# Surrogate-model predictions for materials that may not exist

| crystal | symmetry | case | functional | IP [eV] |
|---|---|---|---|---|
| orthorhombic PdK2S2 | #63 | (001) facet | ML-r2SCAN | 2.73 |
| trigonal MoWSi2P6 | #164 | (0001) facet | ML-r2SCAN | 5.39 |